Estimated by a model fitted to DFT

compound	space group	system	method	remark	result
orthorhombic Si2N2O	-	Na_Si-Sn_Si complex	estimated HSE06	shallow levels aren't counted	ε(-2/-3) − E_V 3.2 eV
monoclinic HfO2	-	interstitial Cr in the first coordination shell of Ti on the Hf sublattice	ML-HSE06	shallow levels aren't counted	position of the 0/-1 level above the VBM 4.13 eV
4H-SiC	-	substitutional Ag on the Si site and a single Ga atom replacing C on neighbouring sites	surrogate HSE06	shallow levels aren't counted	location of ε(+2/+1) above the valence band edge 0.1 eV
bixbyite In2O3	-	single Te atom replacing O in the first coordination shell of one Sn atom in place of a host In atom	ML-HSE06	shallow levels aren't counted	ε(+7/+5) above the valence band maximum 0.38 eV
alpha-quartz SiO2	P3221	copper in place of one silicon atom next to substitutional selenium on the oxygen sublattice	ML-estimated HSE06	shallow levels aren't counted	-1/-2 charge-state transition energy above the VBM 5.36 eV
alpha-quartz GeO2	P3121	nearest-neighbour configuration of one Na atom in place of a host Ge atom and Mg at a site normally held by Ge	ML-HSE06	shallow levels aren't counted	-1/-2 charge-state transition energy above the VBM 3.51 eV
In0.5Ga0.5As, with In and Ga in alternate (001) planes (the real alloy is mostly random)	-	S substituting for As next to Ta in place of one Ga atom	ML-estimated HSE06	shallow levels aren't counted	transition level for +2/+1 relative to the VBM 0.1 eV
m-ZrO2	-	Na on the Zr sublattice paired with the N_i defect at nearest-neighbour distance	surrogate HSE06	shallow levels aren't counted	+2/0 level relative to the VBM 1.18 eV
wurtzite AlN	-	As on N's site next to Y on Al's site	ML-predicted HSE06	shallow levels aren't counted	+1/0 ionization level above the VBM 1.59 eV
2H-WS2	P63/mmc	nearest-neighbor pair of an extra, interstitial Na atom and a Na_W substitution	ML-estimated HSE06	shallow levels aren't counted	-1/-2 thermodynamic level (from VBM) 0.49 eV
β-Ga2O3	C2/m	Ca on Ga's site next to Y on Ga's site	surrogate HSE06	shallow levels aren't counted	position of the +1/0 level above the VBM 0.55 eV
rhombohedral LaAlO3	R-3c	C at an O site paired with Mg substituting for Al	estimated HSE06	shallow levels aren't counted	+1/-1 level, VBM-referenced 2.93 eV
cubic BAs	F-43m	substitutional Sb on the B site adjacent to one P atom in place of a host B atom	surrogate HSE06	shallow levels aren't counted	transition level above valence band (+2/+1) 1.1 eV
fluorite CeO2	-	interstitial Cr as a nearest neighbour of the V_O defect	ML-estimated HSE06	shallow levels aren't counted	transition level above valence band (+3/+2) 2.35 eV
theta-Al2O3	C2/m	Mg_Al substitution beside iron at an aluminum site	estimated HSE06	shallow levels aren't counted	0/-1 charge-state transition energy above the VBM 1.44 eV
sphalerite-type CdTe	-	complex of a single Cl atom replacing Te and a single F atom replacing Te at nearest-neighbour separation	ML-HSE06	shallow levels aren't counted	+2/0 ionization level above the VBM 1.21 eV